## GaBi₃Sb₈O₂₆ [P3]
ML-r2SCAN+rVV10 results
estimated energy band gap: 2.67 eV

## Li2Pb2USe6 [C2/m]
ML-r2SCAN+rVV10 results
estimated energy band gap: 0.80 eV

## La2Ni2Sn [Cmmm]
ML-r2SCAN meta-GGA results
estimated energy band gap: 0.00 eV

## CdSnF₆ [P312]
ML-r2SCAN meta-GGA results
estimated energy band gap: 4.82 eV

## SrCu6Pd3Au4 [Cmmm]
ML-r2SCAN meta-GGA results
estimated energy band gap: 0.00 eV

## Zn₂ScO₂N [C2/m]
ML-r2SCAN meta-GGA results
estimated energy band gap: 1.96 eV

## AlHf3Si2Se3 [P-4m2]
ML-r2SCAN meta-GGA results
estimated energy band gap: 0.00 eV

## Ga(SH)S [Pna2₁]
ML-r2SCAN+rVV10 results
estimated energy band gap: 3.14 eV

## Zn₂FeO₄ [Imma]
ML-r2SCAN meta-GGA results
estimated energy band gap: 0.08 eV

## Sr₃WO₆ [Fm3̄m]
ML-r2SCANh results
estimated energy band gap: 4.16 eV

## C₁₂H₁₆CaK₂N₁₂O₁₆ [C2/m]
ML-r2SCAN+rVV10 results
estimated energy band gap: 5.25 eV

## ZnCd₅P₄ [R3m]
ML-r2SCAN meta-GGA results
estimated energy band gap: 0.17 eV